Within ML-r2SCAN shifted to the HSE06 gap, NaTlCr2O8 (space group P-3) is found to have a direct absorption onset at α = 1 μm⁻¹ of 3.63 eV.

AgCl$_6$PtRb (space group No. 149) was studied in ML-r2SCAN+rVV10 shifted to the HSE06 gap, where its direct absorption onset at α = 1 μm⁻¹ equals 2.85 eV.

Within ML-r2SCAN shifted to the HSE06 gap, Na$_2$O$_{12}$Se$_4$Zn$_3$ (space group No. 15) is found to have a direct absorption onset at α = 1 μm⁻¹ of 5.59 eV.

Within ML-r2SCAN shifted to the HSE06 gap, KNaTcH9 (space group Pnma) is found to have a direct absorption onset at α = 1 μm⁻¹ of 6.26 eV.

Zr3PbO8 (space group P-43m) was studied in ML-r2SCAN shifted to the HSE06 gap, where its direct absorption onset at α = 1 μm⁻¹ equals 3.88 eV.

Within ML-r2SCAN shifted to the HSE06 gap, BiCr$_2$O$_8$Rb (space group No. 82) is found to have a direct absorption onset at α = 1 μm⁻¹ of 3.44 eV.

Within ML-r2SCAN+rVV10 shifted to the HSE06 gap, BrHg$_3$ITe$_2$ (space group No. 12) is found to have a direct absorption onset at α = 1 μm⁻¹ of 2.33 eV.

Within ML-r2SCAN+U shifted to the HSE06 gap, B$_6$MnO$_{18}$Sr$_7$ (space group No. 19) is found to have a direct absorption onset at α = 1 μm⁻¹ of 3.12 eV.

AgF$_2$K (space group No. 166) was studied in ML-r2SCAN shifted to the HSE06 gap, where its direct absorption onset at α = 1 μm⁻¹ equals 5.05 eV.

Within ML-r2SCAN+U shifted to the HSE06 gap, F$_8$K$_6$Mn (space group No. 225) is found to have a direct absorption onset at α = 1 μm⁻¹ of 6.79 eV.

Cs$_4$F$_{10}$Mg$_3$ (space group No. 139) was studied in ML-r2SCAN shifted to the HSE06 gap, where its direct absorption onset at α = 1 μm⁻¹ equals 8.71 eV.

Within ML-r2SCAN shifted to the HSE06 gap, Ba$_3$O$_6$RhSc (space group No. 167) is found to have a direct absorption onset at α = 1 μm⁻¹ of 4.08 eV.

ordered Zn$_{0.5}$Cd$_{0.5}$Re$_2$O$_8$ (space group No. 4) was studied in ML-r2SCAN shifted to the HSE06 gap, where its direct absorption onset at α = 1 μm⁻¹ equals 5.09 eV.

F$_{36}$Fe$_2$K$_{12}$Mo$_3$ (space group No. 2) was studied in ML-r2SCAN shifted to the HSE06 gap, where its direct absorption onset at α = 1 μm⁻¹ equals 4.36 eV.

Mo$_4$Ni$_3$O$_{21}$W$_2$ (space group No. 60) was studied in ML-r2SCAN+U shifted to the HSE06 gap, where its direct absorption onset at α = 1 μm⁻¹ equals 4.41 eV.

Ba$_2$CaO$_6$Sb$_2$ (space group No. 148) was studied in ML-r2SCAN shifted to the HSE06 gap, where its direct absorption onset at α = 1 μm⁻¹ equals 3.96 eV.